Estimated by a model fitted to DFT

film of Al(110) (Fm-3m) on MgCu2(110) (Fd-3m)
functional: estimated r2SCAN+rVV10
work of separation W_sep: 3.12 J/m^2

B-terminated CuAl2-structured W2B(001)–Sc(0001) interface
functional: estimated r2SCAN+rVV10
remark: this method has passed no lab check, and failed one on pairs that react
work of separation W_sep: 4.21 J/m^2

Cmcm CaAg(111) on I4/mcm W5Si3(100)
functional: estimated r2SCAN+rVV10
work of separation W_sep: 1.98 J/m^2

film of Cu3NbSe4(100) (P-43m) on LaGaO3(100) (Pnma)
functional: estimated r2SCAN+rVV10
work of separation W_sep: 0.74 J/m^2

film of TiAl(110) (P4/mmm) on NaTmS2(10-14) (R-3m)
functional: estimated r2SCAN+rVV10
remark: this method failed a lab check: work of separation
work of separation W_sep: 1.47 J/m^2

film of Ta2Te3(20-1) (C2/m) on ZrSiS(001) (P4/nmm)
functional: estimated r2SCAN+rVV10
work of separation W_sep: 0.35 J/m^2

Pnma Cr3C(011) on I-42d AgGaS2(110)
functional: estimated r2SCAN+rVV10
remark: this method failed a lab check: work of separation
work of separation W_sep: 2.85 J/m^2

film of YB6(110) (Pm-3m) on MgRh2O4(100) (Fd-3m)
functional: estimated r2SCAN+rVV10
remark: this method failed a lab check: work of separation
work of separation W_sep: 3.97 J/m^2

wurtzite-structured ZnO(11−20)–Zr(0001) interface
functional: estimated r2SCAN+rVV10
remark: this method failed a lab check: a work of adhesion's change between two substrates
work of separation W_sep: 3.85 J/m^2

film of YB2(11-20) (P6/mmm) on KDyS2(10-14) (R-3m)
functional: estimated r2SCAN+rVV10
remark: this method failed a lab check: work of separation
work of separation W_sep: 1.18 J/m^2

film of ZrRh3(111) (Pm-3m) on Ge(100) (Fd-3m)
functional: estimated r2SCAN+rVV10
remark: this method failed a lab check: work of separation
work of separation W_sep: 3.01 J/m^2

orthorhombic perovskite-structured NaTaO3(001)–Tl(0001) interface
functional: estimated r2SCAN+rVV10
remark: this method failed a lab check: a work of adhesion's change between two substrates
work of separation W_sep: 0.44 J/m^2

film of ZrGe2(010) (Cmcm) on Re(10-10) (P6_3/mmc)
functional: estimated r2SCAN+rVV10
work of separation W_sep: 4.36 J/m^2

film of CoGa(110) (Pm-3m) on CuAlTe2(103) (I-42d)
functional: estimated r2SCAN+rVV10
remark: this method failed a lab check: work of separation
work of separation W_sep: 1.24 J/m^2

film of TiGa3(001) (I4/mmm) on BaMgF4(010) (Cmc2_1)
functional: estimated r2SCAN+rVV10
remark: this method failed a lab check: work of separation
work of separation W_sep: 0.52 J/m^2

Na(110) on TiSi2(010) (C49 structure)
functional: estimated r2SCAN+rVV10
remark: this method has passed no lab check, and failed one on pairs that react
work of separation W_sep: 1.21 J/m^2